Rough figures, taken from calculations and perturbed at random

| Compound | System | Method | Result |
|---|---|---|---|
| monoclinic hafnium(IV) oxide | vacant O site neighboring a Sc-on-Hf substitution | approximate HSE06 hybrid DFT | pairing energy for (Sc_Hf–Va_O) (q = +1) formed from Sc_Hf (q = -1) + Va_O (q = +2) (positive = bound) 0.97 eV |
| elemental silicon | O interstitial neighboring an Al substitutional | approximate HSE06 hybrid DFT | pairing energy for (Al_Si–O_i) (q = +1) formed from Al_Si (q = -1) + O_i (q = 0) + 2 h⁺ (positive = bound) 0.45 eV |